Surrogate-model predictions

Calculations on the 1NN complex of Mg occupying one Ce site with the O vacancy in ceria (CeO2) (Fm-3m) with estimated HSE06 yield a stabilization energy of the pair in Mg_Ce(0) + v_O(+2) → Mg_Ce–v_O(+2) of 0.9 eV.
Calculations on a complex of a boron substitutional on gallium and a vanadium interstitial defect in InGaZnO₄ (#10) (chemically ordered alloy) with ML-HSE06 (remark: shallow levels aren't counted) yield a trap depth E_c − E_t (3+/2+) of 1.06 eV.
With estimated HSE06, we obtain for N on Sb's site next to interstitial Ga in zinc-blende GaSb (F-43m) a binding energy at E_F = mid-gap of 0.94 eV.
Calculations on the Pd_C-N_i pair in 4H-SiC with surrogate HSE06 (remark: shallow levels aren't counted) yield a transition level above valence band (+2/+1) of 0.43 eV.
With estimated HSE06, we obtain for vanadium in an interstitial position paired with a substitutional sulfur impurity in c-elemental silicon an association energy (positive = bound) for S<sub>Si</sub><sup>0</sup> + vanadium<sub>i</sub><sup>+1</sup> ⇌ (S<sub>Si</sub>-vanadium<sub>i</sub>)<sup>+1</sup> of 1.6 eV.
Calculations on a complex of a Mn_i interstitial and interstitial nitrogen in periclase (MgO) with estimated HSE06 yield a binding energy (positive if they attract) (Mn_i(+1) + N_i(0) → Mn_i–N_i(+1)) of 1.94 eV.
Calculations on the nearest-neighbour configuration of the Zn-on-Ga substitution and the Mn_Ga substitutional defect in hexagonal GaN with ML-estimated HSE06 (remark: shallow levels aren't counted) yield a +1/0 ionization level above the VBM of 0.86 eV.
With estimated HSE06, we obtain for a nearest-neighbor pair of a Ga atom occupying an As site and Ba replacing a Ga atom in zinc-blende GaAs (F-43m) a complex binding energy with E_F at the conduction band's bottom of -0.56 eV.
Calculations on interstitial Sr atoms in the +2 charge state in AlN (wurtzite) with ML-estimated r2SCAN yield a hopping barrier for long-range diffusion of 0.95 eV.
With estimated HSE06, we obtain for the Cd_B-Re_B pair in h-BN (P63/mmc) (remark: shallow levels aren't counted) a location of ε(+2/+1) above the valence band edge of 0.29 eV.
With ML-predicted r2SCAN, we obtain for F on the O site paired with a O vacancy [+3] in SiO2 (P3221) (α-quartz) a migration barrier of 3.33 eV.
With ML-HSE06, we obtain for a nearest-neighbor pair of Zn replacing a Ge atom and Hf at a Ge site in quartz-type GeO2 a pair binding energy (Hf_Ge(0) + Zn_Ge(-2) → Hf_Ge–Zn_Ge(-2)) of 0.21 eV.
With surrogate HSE06, we obtain for the N_C-O_C complex in C (Fd-3m) (remark: shallow levels aren't counted) a position of the +1/0 level above the VBM of 2.21 eV.
Calculations on interstitial Fe next to interstitial Fe in beta-Si3N4 with ML-HSE06 (remark: shallow levels aren't counted) yield an energy of the +2/+1 transition above the valence band top of 2.28 eV.
With ML-HSE06, we obtain for Cu at an interstitial site and a single Ni interstitial on neighbouring sites in wurtzite ZnO a E_B (neutral) of 0.26 eV.
Calculations on a nearest-neighbor pair of a H interstitial and C substituting for O in wurtzite BeO with ML-HSE06 yield a binding energy (positive if they attract) (C_O(-1) + H_i(+1) → C_O–H_i(0)) of 3.58 eV.
Calculations on the B_Zr-Cu_i complex in monoclinic ZrO2 (P21/c) with ML-HSE06 (remark: shallow levels aren't counted) yield a transition level for -1/-2 relative to the VBM of 4.6 eV.
With surrogate HSE06, we obtain for Sr on In's site next to interstitial C in zinc-blende InP (F-43m) a binding energy when E_F lies at the conduction band's bottom of 0.33 eV.
With estimated r2SCAN, we obtain for Si_O–V_O pair carrying total charge -2 in La2O3 (P-3m1) (hexagonal) a migration barrier of 2.81 eV.
With ML-predicted HSE06, we obtain for a H interstitial beside Be on the Al site in alpha-Al2O3 (R-3c) (remark: shallow levels aren't counted) a +1/0 level relative to the VBM of 0.63 eV.
Calculations on Se migration by the interstitial mechanism in In2O3 (Ia-3) (bixbyite, charge +6) with surrogate r2SCAN yield a hopping barrier for long-range diffusion of 1.97 eV.
Calculations on a nearest-neighbor pair of germanium at a tungsten site and calcium at a tungsten site in 2H-WSe2 (P63/mmc) with estimated HSE06 yield a binding energy (positive if they attract) (between neutral defects) of 0.66 eV.
Calculations on Co interstitial in charge state +3 in LiTaO3 (R3c) (rhombohedral) with ML-estimated r2SCAN yield an activation energy for migration of 2.25 eV.
With ML-predicted HSE06, we obtain for the Be_Zn-K_i complex in cubic ZnTe a binding energy (positive if they attract) (Be_Zn(0) + K_i(+1) → Be_Zn–K_i(+1)) of 0.08 eV.